Surrogate-model predictions

Crystal & Space group & Case & Functional & Remark & Result \\
\hline
2H-aluminium nitride & - & As$_{\mathrm{N}}$-P$_{\mathrm{N}}$ pair & ML-hybrid DFT (HSE06) & shallow levels aren't counted & transition level above valence band (+1/0) 1.8 eV \\
ordered Hf$_{0.5}$Zr$_{0.5}$O$_{2}$ & No. 7 & C$_{\mathrm{Hf}}$-F$_{\mathrm{O}}$ pair, an ordered alloy & estimated hybrid DFT (HSE06) & - & binding energy (positive if they attract) (C_Hf(+1) + F_O(+1) → C_Hf–F_O(+2)) 0.63 eV \\
α-quartz SiO2 & P3221 & C on Si's site next to Lu on Si's site & ML-estimated hybrid DFT (HSE06) & - & binding energy (positive if they attract) (C_Si(+1) + Lu_Si(0) → C_Si–Lu_Si(+1)) 1.65 eV \\
zircon-type hafnium(IV) silicate & - & Mn$_{\mathrm{Hf}}$-Si$_{\mathrm{Hf}}$ pair & ML-predicted hybrid DFT (HSE06) & - & binding energy (positive if they attract) (Fermi level at the conduction band's bottom) -1.13 eV \\
o-hafnium(IV) oxide & No. 29 & La$_{\mathrm{Hf}}$-Lu$_{\mathrm{Hf}}$ pair & ML-hybrid DFT (HSE06) & - & binding energy (positive if they attract) (Fermi level at the conduction band's bottom) -0.13 eV \\
wurtzite GaN & P63mc & Na on Ga's site next to Ni on Ga's site & ML-estimated hybrid DFT (HSE06) & - & binding energy (positive if they attract) (between neutral defects) 0.89 eV \\
m-zirconium(IV) oxide & - & Be$_{\mathrm{Zr}}$-C$_{\mathrm{O}}$ pair & ML-predicted hybrid DFT (HSE06) & shallow levels aren't counted & transition level above valence band (0/-4) 3.88 eV \\
rutile (titanium(IV) oxide) & - & Ga$_{\mathrm{Ti}}$-Y$_{\mathrm{Ti}}$ pair & ML-estimated hybrid DFT (HSE06) & - & binding energy (positive if they attract) (Ga_Ti(-1) + Y_Ti(+1) → Ga_Ti–Y_Ti(0)) 0.58 eV \\